# Properties predicted by machine learning for known or invented materials (not simulated directly)

formula, space group, functional, result
Ba2TeAt2, P-3m1, ML-r²SCAN+rVV10, estimated least direct gap with spin-orbit coupling 2.59 eV
Na2PtSe2, Cmc21, ML-DFT (r2SCAN), electron mass (along c) 1.46 m_e